These calculated values have been blurred a little, so none is exact

* monoclinic HfO2, Sn_Hf-Ta_Hf complex: approximate HSE06 (remark: some electrons of Sn_Hf–Ta_Hf(-2) may be the host's own) binding energy of the -2 complex 0.34 eV
* 3C-SiC, nearest-neighbor pair of a missing silicon atom and substitutional oxygen on the carbon sublattice: approximate HSE06 (remark: v_Si can rearrange into a lower defect) E_B (neutral) 4.92 eV